Approximate values: calculated results with some random noise added.

The short answer is that the approximate r2SCAN solute segregation energy ΔE_seg referenced to a bulk-like site in Ge for phosphorus occupying the germanium site at the interface of GaAs grown on (001)-oriented germanium (0.78×10¹⁴/cm²) is -0.20 eV.
Next is P63/mmc MoTe2(0001) on R-3 In6WO12(0001), where approximate r2SCAN+rVV10 with HSE06 band edges puts the barrier height for electrons going from In6WO12 to MoTe2 at 0.2 eV.
In the case of a Re contact to AlGaN2 (10-10) (remark: this method failed its lab check), the barrier height ΦBn from approximate r2SCAN with HSE06 band edges is about 2.14 eV.
Entry for ZnMgSe (Zn fraction 0.0625)/ZnSeTe (Te fraction 0.5) on a (001) InP substrate: approximate HSE06 with spin–orbit coupling barrier height for holes going from Zn0.0625Mg0.9375Se to ZnSe0.5Te0.5 = -1.36 eV.
Our approximate r2SCAN estimate of the activation energy for diffusion for nickel-vacancy-assisted migration of nickel-site zirconium in fcc nickel is 2.32 eV.
The approximate r2SCAN value of the relative energy (Ge site in bulk-like Si0.25Ge0.75 vs. main interface site) for Mg substituting for Ge or Si at the interface of Ge grown on Si0.25Ge0.75(001) (1.59×10¹⁴/cm²) (remark: the alloy is an ordered stand-in) is 0.26 eV.
Property: barrier height for electrons going from BeTe to AlWO4; system: a C2/m AlWO4 (20-1)/F-43m BeTe (110) junction; approximate r2SCAN+rVV10 with HSE06 band edges value: about -1.99 eV.
[approximate r2SCAN] The energy of vacancy formation for Sn migration by the vacancy mechanism in Ti (P63/mmc, hcp, on Ti's site, paired with a vacancy of Ti) is 2.0 eV.
